Estimates from a network trained on simulations for known or invented materials (not simulated directly):

Sr6Ir3Ge14 (P3) was studied in ML-r²SCAN+U, where its relative change in magnetic moment per unit volumetric strain, (dM/M)/(dV/V) equals 1.47.
Within ML-r²SCAN, TiMn3Co3Si4 (P2) is found to have a relative change in magnetic moment per unit volumetric strain, (dM/M)/(dV/V) of 1.43.
LiCoMnSe3 (P2_1/m) was studied in ML-r²SCAN+rVV10, where its relative change in magnetic moment per unit volumetric strain, (dM/M)/(dV/V) equals 0.32.
Within ML-r²SCAN, Fe5Cu2Ge (I4/mmm) is found to have a relative change in magnetic moment per unit volumetric strain, (dM/M)/(dV/V) of 0.67.
Within ML-r²SCAN+U, Na5V(PO4)2N2 (P21/c) is found to have a relative change in magnetic moment per unit volumetric strain, (dM/M)/(dV/V) of 0.08.
Tl2VS4 (P2_1/m) was studied in ML-r²SCAN+rVV10, where its relative change in magnetic moment per unit volumetric strain, (dM/M)/(dV/V) equals 0.32.
Within ML-r²SCAN, Ca2Ni3RuSi4 (P-4m2) is found to have a relative change in magnetic moment per unit volumetric strain, (dM/M)/(dV/V) of 3.61.
Within ML-r²SCAN, Sc4CoRu2Si (R-3m) is found to have a relative change in magnetic moment per unit volumetric strain, (dM/M)/(dV/V) of 2.31.
Within ML-r²SCAN+U, Ca3Be2Fe(CO3)6 (P-1) is found to have a relative change in magnetic moment per unit volumetric strain, (dM/M)/(dV/V) of -0.01.
Within ML-r²SCAN+rVV10, C10H8Te2MnBr2 (Pban) is found to have a relative change in magnetic moment per unit volumetric strain, (dM/M)/(dV/V) of 0.02.
Within ML-r²SCAN, Ga7Fe (R-3m) is found to have a relative change in magnetic moment per unit volumetric strain, (dM/M)/(dV/V) of 1.71.
FrRbMnTe2 (Ibam) was studied in ML-r²SCAN+rVV10, where its relative change in magnetic moment per unit volumetric strain, (dM/M)/(dV/V) equals 0.09.
Within ML-r²SCAN, La4Ga3Ru (P6/mmm) is found to have a relative change in magnetic moment per unit volumetric strain, (dM/M)/(dV/V) of 3.61.
Within ML-r²SCAN, EuPd2Si2 (I4/mmm) is found to have a relative change in magnetic moment per unit volumetric strain, (dM/M)/(dV/V) of 0.05.
Within ML-r²SCAN, Mg2ZnCr2Si4Ni27 (P4/mmm) is found to have a relative change in magnetic moment per unit volumetric strain, (dM/M)/(dV/V) of 1.98.
Within ML-r²SCAN, Ac3CuGe (C2/m) is found to have a relative change in magnetic moment per unit volumetric strain, (dM/M)/(dV/V) of 1.52.